These calculated values have been blurred a little, so none is exact

o-HfO2 [Pca21], 1NN complex of the Sr_Hf substitutional defect with the Sr_Hf substitutional defect by approximate HSE06 → energy lowering upon pairing, Sr_Hf(-1) + Sr_Hf(0) → Sr_Hf–Sr_Hf(-1) 0.4 eV
hexagonal GaN, nearest-neighbour pair of one S atom in place of a host N atom and interstitial N by approximate HSE06 (remark: S_N–N_i(+4) has rearranged away from the named sites; S_N–N_i(+4) may not be converged) → pair binding energy for a Fermi level at the valence band's top -2.64 eV
4H-SiC [P63mc], nearest-neighbour configuration of the Si vacancy and a single Ge atom replacing Si by approximate HSE06 (remark: Ge_Si–v_Si can rearrange into a lower defect; v_Si can rearrange into a lower defect) → complex binding energy, Ge_Si(0) + v_Si(-1) → Ge_Si–v_Si(-1) 0.18 eV
monoclinic ZrO2 [P21/c], one Nb atom in place of a host Zr atom paired with La occupying one Zr site at nearest-neighbour distance by approximate HSE06 → stabilization energy of the pair in La_Zr(-1) + Nb_Zr(0) → La_Zr–Nb_Zr(-1) -0.12 eV